Estimates, from a fitted model

# ML-estimated energy gap [eV]; ML-estimated enthalpy of formation ΔH_f [eV per atom]; ML-estimated hardness [GPa]; ML-estimated bulk modulus [GPa]
tetragonal Zn₂BiO₄ (I4₁/a, tetragonal) is 1.9 -1.47 5.6 120
Lu₀.₇₅Er₀.₂₅In₃S₆ is 1.5 -1.11 2.71 72
MoSeO4 is 2.7 -1.44 3.67 39
OsS₁.₉O₀.₁ is 1.9 -0.51 15.9 220
AgGePSe is 1.4 -0.17 3.00 57
Bi₂Te₀.₅₂Se₂.₄₈ is 0.28 -0.27 1.11 42
Nd₁₀Te₁₄O is 1.1 -1.82 2.47 57
Li₂Sr₀.₂Mg₀.₈SnS₄ is 3.0 -1.25 2.28 38
Cs₃.₉₉K₀.₀₁GeP₄Se₁₂ is 2.0 -0.71 1.07 13
Na₁₀LaAl₃S₁₁ is 3.6 -1.50 1.65 34
Mg0.85Be0.15Ag2GeS4 is 2.8 -0.64 2.44 61
CuC₀.₉₃S₀.₉₅₂N₀.₉₅₂Br₀.₀₇ is 3.8 0.15 2.70 38
BeHg2Te0.9Se2.1 (Cmc21) is 1.1 -0.37 1.17 55
Ga₃CuBa₂Se₆ is 2.0 -1.24 2.66 42
NaF₀.₆Cl₀.₄ is 8.8 -2.61 0.388 36
cubic WO₂.₆₂F₀.₃₈ (Pm3̄m, cubic) is 3.4 -2.27 7.8 130
Hf₃Gd₃GeCl₃O₁₁ is 5.2 -3.36 6.1 130
S₀.₉₆O₀.₀₄ is 2.7 -0.06 0.75 9
Zn₀.₉₆Ca₀.₀₄O is 3.3 -1.85 4.71 140
EuSeCl₄ is 2.5 -1.64 1.01 20
Ag₂MgGeS₄ is 2.7 -0.66 2.25 58
Mo₅YKO₁₄ is 1.1 -2.30 7.8 90
V₅Zr₂Cs₃S₁₈ is 1.3 -1.19 1.99 19
Tb2Te3 is 0.76 -1.60 2.13 54